Estimates for ideal, clean interfaces

ML-r²SCAN+rVV10 predicts that Fm-3m Ir(110) with an Im-3m Fe(110) overlayer has a W_sep of 5.19 J/m².
ML-r²SCAN+rVV10 gives F-43m SiC(110) with a Fm-3m SrO(100) overlayer a W_sep of 1.21 J/m².
ML-r²SCAN+rVV10 predicts that Fm-3m Pd(110) on Fd-3m Ge(110) (remark: this method failed a lab check: work of separation) has a W_sep of 3.99 J/m².
ML-r²SCAN+rVV10 predicts that I4/mmm K2MgH4(001) with a P4_2/mnm TaO2(110) overlayer (remark: this method failed a lab check: work of separation) has a W_sep of 0.79 J/m².